These calculated values have been blurred a little, so none is exact.

The approximate r2SCAN value of the binding energy E$_{b}$ (B$_\text{Si}^{-1}$ + Si$_\text{i}^{+2}$ -> (B$_\text{Si}$–Si$_\text{i}$)$^{+1}$, isolated defects minus complex) for a defect pair of substitutional boron and the silicon self-interstitial in Si is 0.89 eV.
Approximate r2SCAN predicts the binding energy E$_{b}$ (W$_\text{In}^{+3}$ + Va$_\text{Ga}^{-3}$ -> (W$_\text{In}$–Va$_\text{Ga}$)$^{0}$, isolated defects minus complex) for a defect pair of tungsten replacing indium and a vacant gallium site in InGaZnO$_{4}$ (P2/m, No. 10, atomically ordered alloy) (remark: W_In–v_Ga(0) can rearrange into a lower defect; W_In–v_Ga can rearrange into a lower defect; W_In(+3) may not be converged; v_Ga can rearrange into a lower defect) to be 2.9 eV.
We consider a vacancy of In next to interstitial F in bixbyite In2O3 (Ia-3) (remark: v_In–F_i(0) can rearrange into a lower defect; the host may rearrange around v_In–F_i(0); v_In–F_i can rearrange into a lower defect; v_In(+2) can rearrange into a lower defect; the host may rearrange around v_In(+2); F_i(+1) can rearrange into a lower defect; F_i can rearrange into a lower defect), for which the approximate HSE06 binding energy E$_{b}$ (Fermi level at the host's own trapped hole's level, isolated defects minus complex) is -0.5 eV.
The short answer is that the approximate HSE06 binding energy E$_{b}$ (E$_{F}$ at midgap, isolated defects minus complex) for a defect pair of the hydrogen interstitial and the hydrogen interstitial in Si is 1.5 eV.
We consider a defect pair of yttrium replacing aluminum and a vacant oxygen site in α-Al$_{2}$O$_{3}$ (R$\bar{3}$c, No. 167), for which the approximate HSE06 binding energy E$_{b}$ (E$_{F}$ at the CBM, isolated defects minus complex) is about 1.7 eV.
For a defect pair of substitutional indium and substitutional phosphorus in Si, the approximate HSE06 binding energy E$_{b}$ (E$_{F}$ at midgap, isolated defects minus complex) is about 0.71 eV.
Approximate HSE06 puts the binding energy E$_{b}$ (Na$_\text{Cd}^{-1}$ + Va$_\text{Cd}^{0}$ + h⁺ -> (Na$_\text{Cd}$–Va$_\text{Cd}$)$^{0}$, isolated defects minus complex) for a defect pair of sodium replacing cadmium and a vacant cadmium site in CdTe at about 1.0 eV.
[approximate HSE06] The binding energy E$_{b}$ (E$_{F}$ at the VBM, isolated defects minus complex) for Li on Al's site next to Zn on Al's site in wurtzite AlN (P63mc) is about 0.10 eV.
Property: binding energy E$_{b}$ (F$_\text{O}^{+1}$ + Va$_\text{Zr}^{0}$ -> (F$_\text{O}$–Va$_\text{Zr}$)$^{+1}$, isolated defects minus complex); system: a defect pair of fluorine replacing oxygen and a vacant zirconium site in zircon-type ZrSiO$_{4}$ (remark: the host may rearrange around F_O–v_Zr(+1); the host may rearrange around v_Zr(0)); approximate HSE06 value: about 1.35 eV.
For a defect pair of barium replacing hafnium and tin replacing hafnium in monoclinic HfO$_{2}$ (P2$_{1}$/c, No. 14) (remark: the host may rearrange around Ba_Hf–Sn_Hf(0); the host may rearrange around Ba_Hf(0)), the approximate HSE06 binding energy E$_{b}$ (Ba$_\text{Hf}^{0}$ + Sn$_\text{Hf}^{0}$ -> (Ba$_\text{Hf}$–Sn$_\text{Hf}$)$^{0}$, isolated defects minus complex) is about 0.44 eV.
The approximate HSE06 result for the binding energy E$_{b}$ (Zn$_\text{In}^{-1}$ + Va$_\text{O}^{+2}$ -> (Zn$_\text{In}$–Va$_\text{O}$)$^{+1}$, isolated defects minus complex) of a defect pair of zinc replacing indium and a vacant oxygen site in c-In$_{2}$O$_{3}$ is about 1.44 eV.
For reference, the approximate HSE06 binding energy E$_{b}$ (Si$_\text{Hf}^{-1}$ + Si$_\text{Hf}^{-1}$ -> (Si$_\text{Hf}$–Si$_\text{Hf}$)$^{-2}$, isolated defects minus complex) for Si on Hf's site next to Si on Hf's site in HfZrO4 (Pc, an ordered alloy) (remark: some electrons of Si_Hf–Si_Hf(-2) may be the host's own) is about 1.05 eV.
If you need the binding energy E$_{b}$ (B$_\text{Si}^{0}$ + La$_\text{Hf}^{-1}$ -> (B$_\text{Si}$–La$_\text{Hf}$)$^{-1}$, isolated defects minus complex) for a defect pair of boron replacing silicon and lanthanum replacing hafnium in hafnon (HfSiO$_{4}$), approximate HSE06 gives 0.6 eV.
